α-chromium, dilute Hg dopant | ML-DFT-r2SCAN | heat of solution from its element: 2.09 eV
Co2Sb3As2P3 [Pmmm, No. 47] | ML-r2SCAN+rVV10 | shear modulus: 71 GPa
Ti2Cu3 deposited on Cd2SeTe(110) | ML-r2SCAN with HSE06 band edges (remark: this method failed a lab check) | electron barrier: -0.31 eV
Pb3Mo2O9 [R-3m, No. 166] | ML-DFT-r2SCAN | electronic permittivity by r2SCAN: 6.21